Estimates from a network trained on simulations for known or invented materials (not simulated directly)

[ML-PBEsol] cubic Ge3Sc3O(111) slab in #227: γ_surf = 0.93 J m⁻²
[ML-r2SCAN] rhombohedral LiSn2Ta2C3O2(0001) slab in #166: γ_surf = 0.21 J m⁻²
[ML-r2SCAN] orthorhombic NaPt3O6(061) slab in #65: γ_surf = 1.32 J m⁻²
[ML-r2SCAN] hexagonal NH4VBr3(11-20) slab in #173: γ_surf = 0.18 J m⁻²
[ML-r2SCAN] hexagonal CaCuSi(10-13) slab in #194: γ_surf = 1.02 J m⁻²
[ML-r2SCAN] tetragonal Mg2ScAl3N5(110) slab in #123: γ_surf = 1.21 J m⁻²
[ML-r2SCAN] tetragonal Cu5Sn7(301) slab in #107: γ_surf = 0.54 J m⁻²
[ML-r2SCAN] rhombohedral NiSnO3(01-15) slab in #148: γ_surf = 1.36 J m⁻²